Approximate values: calculated results with some random noise added.

Approximate HSE06 association energy (neutral pair from neutral constituents, positive means attraction) for Zn on Si's site next to interstitial C in diamond cubic Si (Fd-3m) (remark: Zn_Si–C_i(0) can rearrange into a lower defect; Zn_Si–C_i(0) has rearranged away from the named sites; the host may rearrange around Zn_Si–C_i(0); Zn_Si–C_i can rearrange into a lower defect): about 1.8 eV.
The short answer is that the approximate r²SCAN lowest energy found at a separation of 3.89 Å relative to the nearest-neighbor pair (charge state +2) for substitutional F on the O site paired with antisite O on the N sublattice in Si2N2O (Cmc21, no. 36) is -0.14 eV.
Q: What is the approximate r²SCAN migration energy (Em) for three-dimensional transport for diffusion of interstitial Cu in ZrO2 (P42/nmc, no. 137, tetragonal, 2+ charge state, unpaired electrons: 1) (remark: r2SCAN's barrier changed by +0.36 eV from the smaller supercell to the larger, so it may not be converged in the cell's size; With this defect the whole of the smaller supercell can distort from the tetragonal structure, and fall in r2SCAN by 0.7 eV; The lowest form's or the saddle's largest moves, in the smaller cell and then in HSE06, add up to over 0.8 Å, so HSE06's value is less sure)? A: about 2.0 eV.
This section concerns substitutional Ga on the In site paired with substitutional Zn on the In site in cubic In2O3, whose association energy (Ga_In^{0} + Zn_In^{0} ⇌ (Ga_In-Zn_In)^{0}, positive means attraction) in approximate HSE06 is about 0.08 eV.
For the VBM of In0.5Al0.5P relative to In0.5Ga0.5P of the junction between the In0.5Al0.5P layer and the underlying (001)-oriented In0.5Ga0.5P, approximate r²SCAN yields -0.27 eV.
With approximate r2SCAN+rVV10 with HSE06 band edges, the CBM of the film relative to the substrate for F-43m ZnTe(110) on Fm-3m CaF2(110) is -1.89 eV.
Note on In on a lattice site paired with an interstitial Cu atom in diamond cubic Si: association energy (neutral pair from neutral constituents, positive means attraction) with approximate HSE06 is 1.47 eV.
[approximate PBE0] The (0/-2) transition level above the valence band for N on O's site next to interstitial F in monoclinic ZrO2 (P21/c) (remark: N_O–F_i(0) can rearrange into a lower defect; N_O–F_i can rearrange into a lower defect) is 2.51 eV.
Approximate r2SCAN+rVV10 with HSE06 band edges predicts the VBM of the film relative to the substrate for P21/m V2O5(001) on P42/nmc HfO2(101) to be about -1.4 eV.
The entry for diffusion of interstitial F in Al (Fm-3m, no. 225, fcc) records the approximate r²SCAN migration energy (Em) for three-dimensional transport as 0.46 eV.
In the case of F on O's site next to Si on Sc's site in cubic Sc2O3 (Ia-3), the lowest energy found at a separation of 4.16 Å relative to the nearest-neighbor pair (charge state +2) from approximate r²SCAN is 0.6 eV.
